Neural-network predictions (not first-principles results):

Calculations on Ti3Cu4 on 6H-SiC(0001) with ML-r²SCAN with HSE06 band edges (remark: this method failed a lab check) yield an E_c − E_F at the interface of 0.9 eV.
Calculations on the Si(111)–TiZn₃ interface with ML-r²SCAN with HSE06 band edges (remark: this method failed a lab check) yield an E_c − E_F at the interface of 0.3 eV.
Calculations on the AlGaN₂(000-1)–ScPt interface with ML-r²SCAN with HSE06 band edges (remark: this method failed a lab check) yield an E_c − E_F at the interface of 1.7 eV.
Calculations on the O-terminated diamond(110)–Be₄B interface with ML-r²SCAN with HSE06 band edges (remark: this method failed a lab check) yield an E_c − E_F at the interface of 2.7 eV.
With ML-r²SCAN with HSE06 band edges, we obtain for the 4H-SiC(000-1)–YB₁₂ interface (remark: this method failed a lab check) an E_c − E_F at the interface of 2.0 eV.
With ML-r²SCAN with HSE06 band edges, we obtain for the Si(100)–Ti₂AlC interface, with interfacial Pt (remark: this method failed a lab check) an E_c − E_F at the interface of 0.4 eV.
Calculations on the ZnO(000-1)–YPt₃ interface with ML-r²SCAN with HSE06 band edges (remark: this method failed a lab check) yield an E_c − E_F at the interface of 0.1 eV.
With ML-r²SCAN with HSE06 band edges, we obtain for Cu2Sb on ZnO(0001) (remark: this method failed a lab check) an E_c − E_F at the interface of -0.3 eV.
With ML-r²SCAN with HSE06 band edges, we obtain for the β-Ga₂O₃(100)–La₂Ni₃ interface (remark: this method failed a lab check) an E_c − E_F at the interface of 0.0 eV.
Calculations on the AlN(0001)–BaSi₆ interface with ML-r²SCAN with HSE06 band edges (remark: this method failed a lab check) yield an E_c − E_F at the interface of 1.7 eV.
Calculations on the diamond(111)–Hf₂Cu interface with ML-r²SCAN with HSE06 band edges (remark: this method failed a lab check) yield an E_c − E_F at the interface of 4.1 eV.
Calculations on WRh3 on InGaAs2(110) with ML-r²SCAN with HSE06 band edges (remark: this method failed a lab check) yield an E_c − E_F at the interface of 0.0 eV.
With ML-r²SCAN with HSE06 band edges, we obtain for the Si(100)–Ti₃Ga interface, with interfacial Be (remark: this method failed a lab check) an E_c − E_F at the interface of 0.3 eV.
Calculations on the ZnTe(110)–Ni₂B interface with ML-r²SCAN with HSE06 band edges (remark: this method failed a lab check) yield an E_c − E_F at the interface of 1.0 eV.
With ML-r²SCAN with HSE06 band edges, we obtain for the Si(111)–CrSi interface (remark: this method failed a lab check) an E_c − E_F at the interface of 0.5 eV.
Calculations on Sr5Ge3 on N-terminated diamond(001) with ML-r²SCAN with HSE06 band edges (remark: this method failed a lab check) yield an E_c − E_F at the interface of 3.3 eV.
Calculations on CoSn2 on AlGaN2(000-1) with ML-r²SCAN with HSE06 band edges (remark: this method failed a lab check) yield an E_c − E_F at the interface of 2.5 eV.
With ML-r²SCAN with HSE06 band edges, we obtain for the AlGaN₂(000-1)–Rh₂P interface (remark: this method failed a lab check) an E_c − E_F at the interface of 2.3 eV.
With ML-r²SCAN with HSE06 band edges, we obtain for WIr on β-Ga2O3(100) (remark: this method failed a lab check) an E_c − E_F at the interface of 0.6 eV.
With ML-r²SCAN with HSE06 band edges, we obtain for Ba on GaN(0001) (remark: this method failed a lab check) an E_c − E_F at the interface of 0.2 eV.
With ML-r²SCAN with HSE06 band edges, we obtain for the N-terminated diamond(111)–Ti₃SiC₂ interface (remark: this method failed a lab check) an E_c − E_F at the interface of 2.0 eV.
Calculations on the InP(110)–Sc₅Si₃ interface with ML-r²SCAN with HSE06 band edges (remark: this method failed a lab check) yield an E_c − E_F at the interface of 0.2 eV.
Calculations on Rh2P on GaN(000-1) with ML-r²SCAN with HSE06 band edges (remark: this method failed a lab check) yield an E_c − E_F at the interface of 1.4 eV.
Calculations on CuAl2 on 6H-SiC(0001) with ML-r²SCAN with HSE06 band edges (remark: this method failed a lab check) yield an E_c − E_F at the interface of 1.2 eV.